Predictions of a model fitted to DFT for possibly hypothetical materials.

1. Si0.875Ge0.125/Si0.15625Ge0.84375 on Si0.25Ge0.75(001): ML-HSE06 with spin–orbit coupling (remark: this method failed a lab check) VBO (first layer − the second layer) -0.4 eV
2. P63/mmc BaAgSb(10-12) on I-42d ZnSnP2(100): ML-r2SCAN+rVV10 with HSE06 band edges VBO (film − the substrate) 0.9 eV
3. Y4Sn3 [I-43d]: ML-DFT-HSE06 formation energy -0.9 eV atom⁻¹
4. Mo1 O6 P1 Ra1 [P1, #1]: ML-DFT-HSE06 predicted bandgap 2.1 eV
5. Lu2IrS [Fm-3m], (211) surface: ML-r2SCAN+rVV10 surface energy per unit area 1.3 J/m²
6. Al1 Mn1 S5 Sr2 [P1, #1]: ML-DFT-r2SCAN CBM effective mass 2.5 m₀
7. Ag3 Sr7 [P4₂/mnm, #136]: ML-DFT-r2SCAN G-modulus 8 GPa
8. amorphous Ge15Se45Te40: ML-DFT-HSE06 (remark: a learned potential made the glass) predicted energy gap excluding band tails 1.7 eV
9. ScB₁₂/GaP(100) metal-semiconductor junction: ML-DFT-r2SCAN specific interfacial energy 1.4 J/m²
10. B2 O6 Sr1 Zr1 [R-3c, #167]: ML-r2SCANh predicted bandgap 6.1 eV
11. F1 O17 Pr5 Se3 Si2 [P-1, #2], interstitial hydrogen atom, growth conditions most conducive to defect formation: ML-r2SCAN with HSE06 band edges (remark: further charges may be stable) formation energy with the Fermi level at midgap 1.0 eV
12. Ca3 Pd1 Pt2 [Cmmm, #65]: ML-DFT-r2SCAN plasma frequency ωp 3.8 eV
13. Al9 Ca1 Lu3 Mn2 O22 [C2/c, #15]: ML-DFT-HSE06 predicted bandgap 3.2 eV
14. Ag2 S2 Se1 Te1 Y2 [I4, #79]: ML-r2SCAN+rVV10 predicted bandgap 1.2 eV
15. TiC(100)/CdF₂(111) interface, coincidence cell 3: ML-r2SCAN+rVV10 with HSE06 band edges (remark: this method failed a lab check) electron Schottky barrier 0.5 eV
16. S11 Se6 W9 [C2/m, #12], T/K = 300: ML-r2SCAN+rVV10 lattice contribution to thermal conductivity in the isotopically pure limit 58 W/m-K